Predictions of a model fitted to DFT:

| formula | functional | remark | result |
|---|---|---|---|
| Ca0.5Ba0.5ZrO3/La0.5Bi0.5In0.5Y0.5O3 interface, strained to Y0.5Bi0.5Sc0.25Lu0.75O3 (001) | an ML model of a dielectric-dependent hybrid + spin-orbit coupling | this method failed a lab check | VBO (Ba0.5Ca0.5ZrO3 relative to La0.5Bi0.5In0.5Y0.5O3) -1.23 eV |
| YInO3/BaTi0.25Hf0.75O3 interface, strained to BaZrO3 (001) | an ML model of a dielectric-dependent hybrid + spin-orbit coupling | this method failed a lab check | VBO (YInO3 relative to BaHf0.75Ti0.25O3) 0.14 eV |
| β-Al0.25In0.5Ga1.25O3/β-AlGa0.5In0.5O3 interface, strained to β-Ga2O3 (−201) | an ML model of a dielectric-dependent hybrid + spin-orbit coupling | this method failed a lab check | VBO (β-Al0.25In0.5Ga1.25O3 relative to β-AlIn0.5Ga0.5O3) 0.15 eV |
| NaSbO3/Ag0.5K0.5TaO3 interface, strained to PbTiO3 (001) | an ML model of a dielectric-dependent hybrid + spin-orbit coupling | this method failed a lab check | VBO (NaSbO3 relative to K0.5Ag0.5TaO3) -0.88 eV |
| CaTi0.5Hf0.5O3/KNbO3 interface, strained to BiAl0.25Ga0.75O3 (001) | an ML model of a dielectric-dependent hybrid + spin-orbit coupling | this method failed a lab check | VBO (CaHf0.5Ti0.5O3 relative to KNbO3) -0.11 eV |
| β-Al0.5In0.25Ga1.25O3/β-Ga1.25Al0.75O3 interface, strained to β-Al0.25Ga1.75O3 (001) | an ML model of a dielectric-dependent hybrid + spin-orbit coupling | this method failed a lab check | VBO (β-Al0.5In0.25Ga1.25O3 relative to β-Al0.75Ga1.25O3) 0.13 eV |
| SrSn0.75Ge0.25O3/SrHfO3 on Ba0.5Sr0.5HfO3(001) | an ML model of a dielectric-dependent hybrid + spin-orbit coupling | this method failed a lab check | VBO (SrSn0.75Ge0.25O3 relative to SrHfO3) 0.14 eV |
| LaSc0.25Ga0.75O3/K0.5Ag0.5Nb0.75Sb0.25O3 interface, strained to BiLuO3 (001) | an ML model of a dielectric-dependent hybrid + spin-orbit coupling | this method failed a lab check | VBO (LaGa0.75Sc0.25O3 relative to K0.5Ag0.5Nb0.75Sb0.25O3) -0.19 eV |
| Bi0.5La0.5AlO3/LaLu0.25Al0.75O3 interface, strained to SrZr0.75Ge0.25O3 (001) | an ML model of a dielectric-dependent hybrid + spin-orbit coupling | this method failed a lab check | VBO (La0.5Bi0.5AlO3 relative to LaAl0.75Lu0.25O3) -0.06 eV |
| β-Al0.75In0.5Ga0.75O3/β-AlGa0.75In0.25O3 interface, strained to β-Al1.25Ga0.75O3 (−201) | an ML model of a dielectric-dependent hybrid + spin-orbit coupling | this method failed a lab check | VBO (β-Al0.75In0.5Ga0.75O3 relative to β-AlIn0.25Ga0.75O3) 0.37 eV |
| SrSnO3/Na0.5K0.5TaO3 interface, strained to AgTaO3 (001) | an ML model of a dielectric-dependent hybrid + spin-orbit coupling | this method failed a lab check | VBO (SrSnO3 relative to K0.5Na0.5TaO3) -0.42 eV |
| NaSbO3/KTaO3 on KTa0.5Nb0.5O3(001) | an ML model of a dielectric-dependent hybrid + spin-orbit coupling | this method failed a lab check | VBO (NaSbO3 relative to KTaO3) -0.34 eV |